Estimates, from a fitted model

Columns: ML-estimated static relative permittivity; ML-estimated formation energy [eV/atom]
Fe1 Gd1 Se3 | 22.2, -1.22
Ba2HoTa0.1Nb0.9Ce0.018O6.04 | 39.2, -3.44
Ga1 O6 Ta1 Ti1 | 35.8, -2.88
Na2MnI6 | 7.5, -0.95
BaHf0.2Ti0.8O3 (P4mm) | 293, -3.49
LiAgGe4O9 | 9.4, -1.82
Ba2 Mg1 O6 Se1 | 12.5, -2.45
Ca3 Mo1 S6 (P21/c) | 13.0, -1.60
Nb1.77O15Sr5Ta2.23 | 34.5, -3.28
Li2.8K4.2Fe3O8 | 11.2, -1.85
AgTa0.1Nb0.9O3 | 205, -2.08
GaAs0.11P0.89 | 11.3, -0.50
Ag1 Bi1 O8 W2 (C2/c) | 31.3, -1.77
Cu1 Ga2 O4 | 10.9, -1.85
As1 K1 S1 Se2 | 9.9, -0.58
Ca1.5Mn0.5GeO4 | 10.8, -2.67